ML estimates for materials that may not exist

| crystal | symmetry | method | result |
|---|---|---|---|
| Sn₆GeBi₉Te₂ | R3̄m | ML-r2SCAN+rVV10 | ρλ figure of merit along the worst transport axis 30.4 ×10⁻¹⁶ Ω m² |
| Sc₇Pa₂Se₂ | Imm2 | ML-r²SCAN | maximum Drude plasma frequency 1.88 eV |
| VNb3Mo2 | Cmmm | ML-r²SCAN | C33 295 GPa |
| Hf₁₈Ga₃Sn₁₀Pd₂W₁₂ | R3m | ML-r²SCAN | real part of the dielectric constant at a wavelength of 633 nm 8.5 |